Ni(NO3)2 (space group Pa-3) by ML-r2SCAN+rVV10, without spin-orbit coupling, over all directions -> average electron effective mass 14.8 m0
C9H12CuN4O6 (space group P-1) by ML-r2SCAN+rVV10 -> average electron effective mass 24.7 m0
triclinic NiN₂F₁₂ (space group P1̄) by ML-r2SCAN+U+rVV10 -> average electron effective mass 11.5 m0
trigonal SbInCrCl₆ (space group P312) by ML-r2SCAN+U+rVV10 -> average electron effective mass 3.9 m0
triclinic Ac₂ReIrO₈ (space group P1̄) by ML-r2SCAN+U -> average electron effective mass 3.1 m0
tetragonal Al₂Ge₄B₂O₁₃ (space group P4̄m2) by ML-DFT (r2SCAN) -> average electron effective mass 0.81 m0
K4ScNp3O12 (space group C2/m) by ML-r2SCAN+U -> average electron effective mass 5.7 m0
tetragonal RaScCuO₂(BO₃) (space group P4bm) by ML-DFT (r2SCAN) -> average electron effective mass 1.15 m0
orthorhombic Ra₃Sr₃Pb₂Br₇N₇ (space group Amm2) by ML-r2SCAN+rVV10 -> average electron effective mass 0.82 m0
C7H3ClO4Pb (space group P21/c) by ML-r2SCAN+rVV10 -> average electron effective mass 3.5 m0
tetragonal K₂Cd₆Te₇ (space group P4₂nm) by ML-DFT (r2SCAN) -> average electron effective mass 0.165 m0
Mg3Sn3Te2WO18 (space group P1) by ML-DFT (r2SCAN) -> average electron effective mass 0.55 m0